1. post-perovskite CaPtO3(001)/trigonal SrSb2O6(10-11): ML-r2SCAN+rVV10 with HSE06 band edges valence band step from SrSb2O6 to CaPtO3 2.05 eV
2. rhombohedral TlBiS2(01-12)/rhombohedral Ga2O3(0001): ML-r2SCAN+rVV10 with HSE06 band edges valence band step from Ga2O3 to TlBiS2 2.74 eV